Values estimated by a neural network for materials that may not exist:

[ML-r²SCAN] Ag5Nb6P in Cmmm, #65: daylight through a 10 nm film = 21.7 %